Surrogate-model predictions

crystal; space group; system; method; remark; result
monoclinic ZrO2; P21/c; Ta on Zr's site next to interstitial Fe; estimated HSE06; shallow levels aren't counted; (+/0) thermodynamic transition level above the valence band edge 4.47 eV
low quartz (SiO2); -; barium-on-silicon substitution next to an oxygen self-interstitial; ML-estimated HSE06; shallow levels aren't counted; (-/2-) thermodynamic transition level above the valence band edge 4.33 eV
HfZrO4; Pc; manganese-on-zirconium substitution next to a phosphorus-on-hafnium substitution, compositionally ordered alloy; ML-predicted HSE06; shallow levels aren't counted; (2+/+) thermodynamic transition level above the valence band edge 1.1 eV
diamond cubic Si; Fd-3m; fluorine interstitial next to an iron interstitial; surrogate HSE06; shallow levels aren't counted; (+/0) thermodynamic transition level above the valence band edge 0.33 eV
MgO; Fm-3m; Cd on Mg's site next to interstitial C; ML-estimated HSE06; shallow levels aren't counted; (-/2-) thermodynamic transition level above the valence band edge 5.3 eV
CaF2; Fm-3m; Li on Ca's site next to Zr on Ca's site; ML-HSE06; shallow levels aren't counted; (0/-) thermodynamic transition level above the valence band edge 8.12 eV
wurtzite GaN; P6_3mc; aluminum-on-gallium substitution next to a barium-on-gallium substitution; estimated HSE06; shallow levels aren't counted; (0/-) thermodynamic transition level above the valence band edge 1.05 eV
monoclinic HfO2; P2_1/c; scandium-on-hafnium substitution next to a vanadium interstitial; ML-predicted HSE06; shallow levels aren't counted; (+/0) thermodynamic transition level above the valence band edge 3.56 eV
bixbyite In2O3; Ia-3; magnesium-on-indium substitution next to a rhenium-on-indium substitution; estimated HSE06; shallow levels aren't counted; (2+/+) thermodynamic transition level above the valence band edge 2.27 eV
diamond-cubic Ge; -; cadmium substitutional next to a magnesium substitutional; ML-HSE06; shallow levels aren't counted; (2-/3-) thermodynamic transition level above the valence band edge 0.53 eV
beta-Si3N4; P6_3/m; manganese-on-silicon substitution next to a titanium-on-silicon substitution; surrogate HSE06; shallow levels aren't counted; (2-/3-) thermodynamic transition level above the valence band edge 4.77 eV
wurtzite ZnO; P6_3mc; carbon-on-oxygen substitution next to an antimony-on-zinc substitution; surrogate HSE06; shallow levels aren't counted; (+/0) thermodynamic transition level above the valence band edge 2.14 eV